Estimates for ideal, clean interfaces

* Pnma SrSnO3(010) on I-42m Cu2CdSnS4(001): estimated r²SCAN+rVV10 ideal work of separation (W_sep) 0.78 J m-2
* monoclinic NbTe2(20-1)/orthorhombic K2S3(110) junction: estimated r²SCAN+rVV10 (remark: this method failed a lab check: work of separation) ideal work of separation (W_sep) 0.27 J m-2
* I4/mcm Ta2Si(112) on Pm-3m LaB6(111): estimated r²SCAN+rVV10 ideal work of separation (W_sep) 2.88 J m-2
* Pm-3m HoRh(100) on P4/nmm BaHCl(001): estimated r²SCAN+rVV10 (remark: this method failed a lab check: work of separation) ideal work of separation (W_sep) 0.67 J m-2
* Pb(001)/Al-ended Nb2AlC(0001) stack: estimated r²SCAN+rVV10 (remark: this method has passed no lab check, and failed one on pairs that react) separation work 1.52 J m-2
* orthorhombic PtSi(011)/cubic Nb(110) junction: estimated r²SCAN+rVV10 ideal work of separation (W_sep) 3.75 J m-2
* hexagonal LaCu2(10-11)/rhombohedral RbDyO2(10-14) junction: estimated r²SCAN+rVV10 (remark: this method failed a lab check: work of separation) ideal work of separation (W_sep) 1.23 J m-2
* orthorhombic NiB(010)/cubic BaSe(100) junction: estimated r²SCAN+rVV10 (remark: this method failed a lab check: work of separation) ideal work of separation (W_sep) 0.81 J m-2
* tetragonal TiAl3(101)/orthorhombic Ga(100) junction: estimated r²SCAN+rVV10 ideal work of separation (W_sep) 2.71 J m-2
* tetragonal Mo2N(001)/hexagonal PtSn(10-10) junction: estimated r²SCAN+rVV10 ideal work of separation (W_sep) 1.88 J m-2
* tetragonal FeNi(101)/orthorhombic Ca2SnO4(101) junction: estimated r²SCAN+rVV10 (remark: this method failed a lab check: work of separation) ideal work of separation (W_sep) 1.41 J m-2
* Fm-3m Th(100) on R-3m KTbS2(10-14): estimated r²SCAN+rVV10 (remark: this method failed a lab check: work of separation) ideal work of separation (W_sep) 1.37 J m-2